Surrogate-model predictions

formula, space group, system, theory, result
quartz (SiO2), P3_221, Ga_O–Sn_Si complex, ML-predicted HSE06, E_b for neutral defects (energy cost of separating the pair) 1.43 eV
monoclinic ZrO2, P21/c, B on Zr's site next to Cl on O's site, ML-HSE06, E_b for B_Zr⁺¹ + Cl_O⁺¹ -> (B_Zr–Cl_O)⁺² (energy cost of separating the pair) 2.18 eV
GaN, -, Sn_Ga–Be_i complex, ML-estimated HSE06, E_b for Sn_Ga⁺¹ + Be_i⁺² -> (Sn_Ga–Be_i)⁺³ (energy cost of separating the pair) -1.06 eV
GaAs, -, Sn_Ga–Ti_Ga complex, ML-estimated HSE06, E_b for Sn_Ga⁺¹ + Ti_Ga⁺¹ -> (Sn_Ga–Ti_Ga)⁺² (energy cost of separating the pair) -0.26 eV
InGaZnO4, P2/m, "As_Zn–Mg_In complex, alloy in an ordered configuration", ML-HSE06, E_b for As_Zn⁺² + Mg_In⁻¹ -> (As_Zn–Mg_In)⁺¹ (energy cost of separating the pair) 0.65 eV
ZnO, -, Se_O–V_Zn complex, ML-predicted HSE06, E_b for Fermi energy at mid-gap (energy cost of separating the pair) 2.16 eV
ZrSiO4, I41/amd, Ca on Zr's site next to interstitial K, ML-estimated HSE06, E_b for Fermi energy at the valence band edge (energy cost of separating the pair) 0.26 eV
molybdenite (MoS2), P6_3/mmc, In_Mo–Ni_i complex, ML-HSE06, E_b for In_Mo⁻² + Ni_i⁺¹ -> (In_Mo–Ni_i)⁻¹ (energy cost of separating the pair) 1.14 eV